Estimated by a model fitted to DFT

At the ML-estimated r2SCAN+rVV10 level, InTe(110)/TiN(100) shows a work per unit area to separate the interface into two free surfaces of 0.89 J/m².
According to ML-estimated r2SCAN+rVV10, Bi(0001) on SrMoO3(110) (cubic perovskite structure) (remark: this method has passed no lab check, and failed one on pairs that react) has a reversible work per unit area to separate the interface into two free surfaces of 0.63 J/m².
At the ML-estimated r2SCAN+rVV10 level, HoNiSb(110)/PbTi$_{3}$O$_{7}$(100) shows a work per unit area to separate the interface into two free surfaces of 1.14 J/m².
According to ML-estimated r2SCAN+rVV10, I41/amd Sn(101) on Fm-3m ThN(111) has a work per unit area to separate the interface into two free surfaces of 2.6 J/m².